README: all listed values are machine-learned estimates of what the stated method would give and should not be cited as calculations or measurements. Some random noise has been added.

For a pair of adjacent defects in MoSe2 monolayer comprising an adsorbed Ta atom and Te at a site normally held by Se, we find the ML-estimated HSE binding energy (energy released when two neutral defects form a neutral pair) to be 0.7 eV.
Evaluating the association energy for neutral pair from neutral constituents (positive = bound) for a complex of a beryllium-for-silicon substitution and an interstitial chromium atom (Be_Si–Cr_i) in sinoite (disilicon dinitride oxide) with ML-estimated HSE gives 6.1 eV.
In the ML-estimated HSE description of a platinum–zinc defect pair ($\mathrm{Pt_{i}}$–$\mathrm{Zn_{i}}$) in 4H-SiC, the binding energy of the complex (neutral defects, > 0 is attractive) is 2.0 eV.
ML-estimated HSE puts the binding energy for neutral pair from neutral constituents (positive if bound) for interstitial Cl next to interstitial H in 3C-SiC (F-43m) at 3.09 eV.
Using ML-estimated HSE, we find that the complex binding energy (> 0 is attractive) for neutral defects for the Nb_C–Si_C complex in diamond (carbon) is -1.54 eV.
The predicted binding energy (positive if they attract) (between neutral defects) for the In(Zn)–Zn(i) center in zincblende zinc monosulfide (F-43m), using ML-estimated HSE, is 0.04 eV.
ML-estimated HSE predicts the pair binding strength (energy by which the neutral pair lies below its separate neutral constituents) for the H-on-Mo substitution directly beside substitutional Si on the Mo site in MoTe2 monolayer to be 0.9 eV.
Within ML-estimated HSE, the E_bind for neutral defects (positive if bound) for the Co_i-Si_O complex in corundum (Al2O3) comes to about 6.1 eV.
ML-estimated HSE binding energy of the complex (neutral pair from neutral constituents, positive means attraction) for a pair made of a Mn interstitial and Zr at the Cu position in cuprite (cuprous oxide): 2.3 eV.
For an interstitial Al atom complexed with an interstitial Zr atom in CuAu-I ordered In0.5Ga0.5As (P-4m2, ordered alloy structure), ML-estimated HSE gives the binding energy (positive if they attract) (between neutral defects) as 0.0 eV.
This section concerns Nb on La's site next to interstitial Li in rhombohedral LaAlO3 (R-3c), whose E_bind (neutral defects, energy cost of separating the pair) in ML-estimated HSE is 2.6 eV.
For an extra Co atom on the monolayer next to an added Cr atom on top of the layer in MoTe2 monolayer, the ML-estimated HSE binding energy (separated minus paired, all defects neutral) is 0.40 eV.
For reference, the ML-estimated HSE binding energy (neutral defects, positive means attraction) for a defect pair of a substitutional bismuth impurity at the aluminum site and a substitutional hafnium impurity at the aluminum site in corundum (Al2O3) is 1.7 eV.
The ML-estimated HSE pair binding energy for neutral pair from neutral constituents (energy cost of separating the pair) for Te on O's site next to interstitial Fe in theta-Al2O3 (C2/m) is about 0.4 eV.
Using ML-estimated HSE, we find that the E_bind for neutral defects (positive = bound) for Zr on Cd's site next to interstitial O in zinc-blende CdTe (F-43m) is 3.6 eV.
System: interstitial Cu next to interstitial Hf in zinc-blende GaSb (F-43m); functional: ML-estimated HSE; binding energy (positive if they attract) (between neutral defects): 0.5 eV.
The pairing energy for neutral defects (isolated defects minus complex) for Te on O's site next to interstitial vanadium in bixbyite In2O3 (Ia-3), according to ML-estimated HSE, is -0.36 eV.
In the ML-estimated HSE description of the C<sub>O</sub>–F<sub>O</sub> complex in monoclinic Ga<sub>2</sub>O<sub>3</sub>, the binding energy (positive if they attract) (between neutral defects) is 1.6 eV.
